{"compound": "LiF(100) (Fm-3m)/BiO2(100) (C2/c) heterostructure", "method": "ML-r2SCAN+rVV10 with HSE06 band edges", "valence band discontinuity ΔE_v (positive if higher in LiF) [eV]": -2.92}
{"compound": "CaS(100) (Fm-3m)/Lu2O3(110) (Ia-3) heterostructure", "method": "ML-r2SCAN+rVV10 with HSE06 band edges", "valence band discontinuity ΔE_v (positive if higher in CaS) [eV]": 1.47}
{"compound": "CaF2(110) (Fm-3m)/NbFeSb(110) (F-43m) heterostructure", "method": "ML-r2SCAN+rVV10 with HSE06 band edges", "valence band discontinuity ΔE_v (positive if higher in CaF2) [eV]": -6.03}
{"compound": "HfS2(0001) (P-3m1)/MgO(100) (Fm-3m) heterostructure", "method": "ML-r2SCAN+rVV10 with HSE06 band edges", "valence band discontinuity ΔE_v (positive if higher in HfS2) [eV]": -0.23}
{"compound": "Fm-3m SnTe(100) on P-3m1 La2O3(0001)", "method": "ML-r2SCAN+rVV10 with HSE06 band edges", "valence band discontinuity ΔE_v (positive if higher in SnTe) [eV]": 2.97}
{"compound": "BaSrTi2O6(100) (I4mm) [perovskite (110)]/ScAlN2(110) (Pmc2_1) [wurtzite (10-10)] heterostructure", "method": "ML-r2SCAN+rVV10 with HSE06 band edges", "valence band discontinuity ΔE_v (positive if higher in BaSrTi2O6) [eV]": -1.85}
{"compound": "Bi4Si3O12(100) (I-43d)/SnO2(110) (P4_2/mnm) heterostructure", "method": "ML-r2SCAN+rVV10 with HSE06 band edges", "valence band discontinuity ΔE_v (positive if higher in Bi4Si3O12) [eV]": 0.90}
{"compound": "F-43m BeSe(110) on I41/a ZrGeO4(001)", "method": "ML-r2SCAN+rVV10 with HSE06 band edges", "valence band discontinuity ΔE_v (positive if higher in BeSe) [eV]": 3.43}